# A fitted model's guesses for known or invented materials (not simulated directly)

With ML-r2SCAN+rVV10 with HSE06 band edges, we obtain for the interface between Ti(0001) and NaF(110) (rock salt structure) an n-type Schottky barrier height of 1.56 eV.